Surrogate-model predictions

monoclinic hafnium oxide, Va_O–N_i
functional: ML-estimated HSE06
binding energy for (Va_O-N_i)⁴⁺ formed from Va_O²⁺ + N_i²⁺ (> 0 is attractive): -0.22 eV

corundum alumina [R-3c, no. 167], Pd interstitial migration, q=+3
functional: ML-r2SCAN
migration barrier: 3.21 eV

4H-silicon carbide [P63mc, no. 186], Ga_Si–Mg_C
functional: estimated HSE06
remark: shallow levels aren't counted
(−/2−) level relative to the valence band maximum: 2.23 eV

monoclinic zirconia [P21/c, no. 14], P_Zr–F_i
functional: ML-predicted HSE06
binding energy for EF at the CBM (> 0 is attractive): -0.05 eV

diamond cubic Si [Fd-3m], Ag on Si's site next to C on Si's site
functional: ML-HSE06
binding energy for EF at the VBM (> 0 is attractive): 0.72 eV